Rough figures, taken from calculations and perturbed at random.

Question: For the F_O-V_O associate in hafnon (hafnium silicate), what is the pair binding energy for neutral defects (> 0 is attractive) in approximate HSE06? Answer: 0.94 eV.
Next is the C_O-Y_Hf associate in ferroelectric orthorhombic hafnium oxide, where approximate HSE06 puts the pair binding energy for neutral defects (> 0 is attractive) at 2.64 eV.
For the Al_Ga-Ga_i associate in wurtzite gallium nitride (P63mc) (remark: the host may rearrange around Al_Ga–Ga_i(+1)), we find the approximate HSE06 pair binding energy for neutral defects (> 0 is attractive) to be about 0.01 eV.
Within approximate HSE06, the pair binding energy for neutral defects (> 0 is attractive) for interstitial F next to interstitial H in α-quartz SiO2 (P3221) (remark: F_i can rearrange into a lower defect) comes to about 5.64 eV.
Result for the P_S-Ta_Mo associate in molybdenite (molybdenum disulfide) (P63/mmc), approximate HSE06 level, pair binding energy for neutral defects (> 0 is attractive): 0.17 eV.
Next is the Mg_Ga-Zn_Ga associate in α-gallium nitride, where approximate HSE06 puts the pair binding energy for neutral defects (> 0 is attractive) at 0.27 eV.
What does approximate HSE06 give for the pair binding energy for neutral defects (> 0 is attractive) of a pair made of vanadium replacing Si and an interstitial F atom in 4H-silicon carbide (P63mc)? about 1.52 eV.
